Machine-learning estimates, not calculations

According to ML-r2SCAN+rVV10, P63/mcm Sc5Ge3(10-11) on I4/mmm NbGa3(101) has a work of separation of 3 J/m². According to ML-r2SCAN+rVV10, YSi2 (10-10) (P6/mmm) covered by TaN (11-20) (P-62m) has a work of separation of 1.88 J/m². At the ML-r2SCAN+rVV10 level, a Cu3Au (111) coating on Si-ended W5Si3 (110) (remark: this method has passed no lab check, and failed one on pairs that react) shows a work of separation of 2.71 J/m². According to ML-r2SCAN+rVV10, a Cu (111) coating on NaF (001) (remark: this method failed a lab check: a work of adhesion's change between two substrates) has a work of separation of 0.38 J/m². At the ML-r2SCAN+rVV10 level, TiO2 (112) (I4_1/amd) covered by Ag3PO4 (100) (P-43n) shows a work of separation of 0.86 J/m². At the ML-r2SCAN+rVV10 level, Rh (110) (Fm-3m) covered by HfRu (110) (Pm-3m) shows a work of separation of 5.18 J/m². At the ML-r2SCAN+rVV10 level, AgLaOS (001) (P4/nmm) covered by CsPbBr3 (010) (Pnma) shows a work of separation of 0.8 J/m². At the ML-r2SCAN+rVV10 level, BaTe3 (101) (P-42_1m) covered by Mg3Sb2 (0001) (P-3m1) shows a work of separation of 0.8 J/m². At the ML-r2SCAN+rVV10 level, RuAl (110) (Pm-3m) covered by Ti (10-11) (P6_3/mmc) shows a work of separation of 4.98 J/m². At the ML-r2SCAN+rVV10 level, ZnO (10-10) (P6_3mc) covered by BiTaO4 (010) (Pnna) shows a work of separation of 0.83 J/m². At the ML-r2SCAN+rVV10 level, Fe3Al2Si3 (001) (P-1) covered by Cs (100) (Im-3m) (remark: this method failed a lab check: work of separation) shows a work of separation of 1.25 J/m². At the ML-r2SCAN+rVV10 level, Ti2AlN (0001) (P6_3/mmc) covered by Co2AlSi2 (0001) (P-3m1) shows a work of separation of 4.49 J/m². At the ML-r2SCAN+rVV10 level, Cmcm VB(010) on I4/mmm Nd2O2Te(103) (remark: this method failed a lab check: work of separation) shows a work of separation of 1.97 J/m². According to ML-r2SCAN+rVV10, Cmcm YSi(010) on I4/mcm Co2B(101) has a work of separation of 3.25 J/m². According to ML-r2SCAN+rVV10, R-3m KErS2(0001) on I4/mmm Pr2O2Te(101) has a work of separation of 1.1 J/m². According to ML-r2SCAN+rVV10, TiAl3 (001) (I4/mmm) covered by V (110) (Im-3m) has a work of separation of 4.06 J/m². At the ML-r2SCAN+rVV10 level, MgAl2C2 (0001) (P-3m1) covered by LaGa2 (10-11) (P6/mmm) (remark: this method failed a lab check: work of separation) shows a work of separation of 1.46 J/m². According to ML-r2SCAN+rVV10, CaCl2 (110) (Pnnm) covered by TmAu (111) (Pm-3m) (remark: this method failed a lab check: work of separation) has a work of separation of 0.72 J/m². According to ML-r2SCAN+rVV10, Mo3Ge (100) (Pm-3n) covered by NbAu2 (10-10) (P6/mmm) has a work of separation of 5.07 J/m². According to ML-r2SCAN+rVV10, Al4C3 (0001) (R-3m) covered by BaZrN2 (001) (P4/nmm) has a work of separation of 0.98 J/m². According to ML-r2SCAN+rVV10, FePd (101) (P4/mmm) covered by IrO2 (110) (P4_2/mnm) has a work of separation of 2.86 J/m². At the ML-r2SCAN+rVV10 level, SnS2 (0001) (P-3m1) covered by KO (110) (Cmce) shows a work of separation of 0.53 J/m². At the ML-r2SCAN+rVV10 level, Y2C (0001) (R-3m) covered by ScPt (111) (Pm-3m) shows a work of separation of 2.67 J/m². According to ML-r2SCAN+rVV10, NbP (103) (I4_1md) covered by Hf3Si2 (110) (P4/mbm) has a work of separation of 3.88 J/m².